Crystal	Symmetry	Theory	Remark	Result
amorphous (Y₂O₃)₀.₄₄(Al₂O₃)₀.₂₉(Nb₂O₅)₀.₁₆(La₂O₃)₀.₁₁	-	ML-r2SCAN with HSE06's shift	a learned potential made the glass; this method failed a lab check	estimated band gap energy by the Tauc method 4.69 eV
Li3MnTeO6	C2	ML-HSE06 hybrid DFT	-	estimated energy gap 3.28 eV